compound & symmetry & system & method & remark & result \\
\hline
amorphous Ge$_{0.6}$Sm$_{0.4}$O$_{1.8}$/GaN interface & - & - & ML-r2SCAN with hybrid band edges & a learned potential made the glass; this method failed a lab check; 4f levels left out & electron barrier height 1.3 eV \\
As2 Te3 & R-3m & Sb interstitial (Sb$_\text{i}$) & an ML model of the study of a defect (r2SCAN+rVV10, against HSE06's band edges) & further charges may be stable & defect formation enthalpy at mid-gap E$_{F}$ under the growth conditions most favourable to the defect 1.7 eV \\
Ba2Mg17Ga2Sn6 & P21/m & - & ML-DFT (r2SCAN) & - & G-modulus 28 GPa \\
1L PtSe$_{2}$/Ti(0001) interface & - & - & ML-r2SCAN+rVV10 & - & unrelaxed work of adhesion 3.9 J/m^2 \\
Au1 Br6 Pa1 & P-1 & - & ML-r2SCAN+rVV10 & - & estimated bandgap energy 1.7 eV \\
amorphous 36.1Al$_{2}$O$_{3}$·47.6SiO$_{2}$·16.3MgO & - & - & ML-r2SCAN+rVV10 & a learned potential made the glass & energy of formation from the elements -3.1 eV per atom \\
interface between CoAl(110) and CdF$_{2}$(111) & - & - & ML-r2SCAN+rVV10 with HSE06 band edges & - & Schottky barrier Φ$_{n}$ 0.2 eV \\
Ca2 Fe1 In1 Mn1 Nb2 O12 Sc1 (111) surface & Cc & - & ML-DFT (r2SCAN) & - & surface energy 1.1 J/m^2 \\
As2 La2 W1 & P6$_{3}$/mmc & - & ML-DFT (r2SCAN) & - & G-modulus 43 GPa \\
Ag7 Cd1 Li7 Te8 & P-1 & - & ML-r2SCAN+rVV10 & - & effective mass of a hole (m*$_{h}$) 0.5 m_0 \\
Ag2 K1 O4 V1 & C2/c & migration of the Ag vacancy, ion charge: 2, path: the easiest & ML-HSE06 on a learned potential's paths & - & migration energy barrier 0.4 eV \\
Mg2Ge2AsP3 & C2 & at 300 K & ML-r2SCAN+rVV10 & - & κ$_{lat}$ without phonon-isotope scattering 18 W/m-K \\